Approximate values from a learned model for real and hypothetical materials (not simulated directly).

Within ML-r²SCAN+rVV10 with HSE06 band edges, Pbcn BiVO4(001) on R-3m AgScO2(0001) is found to have a conduction-band edge of BiVO4 above that of AgScO2 of -2.6 eV.
Within ML-r²SCAN+rVV10 with HSE06 band edges, trigonal BiPO4(10-10) on a cubic Rb2PtCl6(111) substrate is found to have a conduction-band edge of BiPO4 above that of Rb2PtCl6 of 1.5 eV.
tetragonal LuPO4(110) on a tetragonal NaMgAs(001) substrate was studied in ML-r²SCAN+rVV10 with HSE06 band edges, where its conduction-band edge of LuPO4 above that of NaMgAs equals 1.0 eV.
Within ML-r²SCAN+rVV10 with HSE06 band edges, Fm-3m MgO(100) on Cmc21 SrBi2Ta2O9(100) is found to have a conduction-band edge of MgO above that of SrBi2Ta2O9 of 3.4 eV.
Within ML-r²SCAN+rVV10 with HSE06 band edges, monoclinic Ag2SiS3(001) on a cubic SrTiO3(110) substrate is found to have a conduction-band edge of Ag2SiS3 above that of SrTiO3 of 0.7 eV.
Within ML-r²SCAN+rVV10 with HSE06 band edges, orthorhombic AgCu2PS4(110) on a half-Heusler LiAlGe(110) substrate is found to have a conduction-band edge of AgCu2PS4 above that of LiAlGe of 0.7 eV.
Within ML-r²SCAN+rVV10 with HSE06 band edges, P63/m Si3N4(10-10) on Immm RbO(013) is found to have a conduction-band edge of Si3N4 above that of RbO of 1.2 eV.
rhombohedral KSmS2(0001) on a SnSe(010) (Cmcm) substrate was studied in ML-r²SCAN+rVV10 with HSE06 band edges (remark: 4f levels left out), where its conduction-band edge of KSmS2 above that of SnSe equals 2.8 eV.
orthorhombic RbO(011) on a tetragonal InGaAs2(100) [zincblende (110)] substrate was studied in ML-r²SCAN+rVV10 with HSE06 band edges, where its conduction-band edge of RbO above that of InGaAs2 equals 2.9 eV.
Within ML-r²SCAN+rVV10 with HSE06 band edges, monoclinic BiVO4(010) on a trigonal MgBe2N2(0001) substrate is found to have a conduction-band edge of BiVO4 above that of MgBe2N2 of -4.0 eV.
hexagonal WSe2(0001) on a tetragonal Rb2CaH4(001) substrate was studied in ML-r²SCAN+rVV10 with HSE06 band edges, where its conduction-band edge of WSe2 above that of Rb2CaH4 equals -2.9 eV.
Within ML-r²SCAN+rVV10 with HSE06 band edges, Fm-3m KF(100) on I-42d CdSnP2(110) is found to have a conduction-band edge of KF above that of CdSnP2 of 3.1 eV.
Within ML-r²SCAN+rVV10 with HSE06 band edges, antifluorite Na2O(110) on a cubic BeS(110) substrate is found to have a conduction-band edge of Na2O above that of BeS of -1.5 eV.
Within ML-r²SCAN+rVV10 with HSE06 band edges, trigonal CaI2(0001) on a cubic InP(110) substrate is found to have a conduction-band edge of CaI2 above that of InP of 1.4 eV.
orthorhombic Cs2Se3(110) on a tetragonal ZrO2(001) substrate was studied in ML-r²SCAN+rVV10 with HSE06 band edges, where its conduction-band edge of Cs2Se3 above that of ZrO2 equals -0.8 eV.
Within ML-r²SCAN+rVV10 with HSE06 band edges, orthorhombic CaZrO3(100) on a cubic Ar(100) substrate is found to have a conduction-band edge of CaZrO3 above that of Ar of -0.7 eV.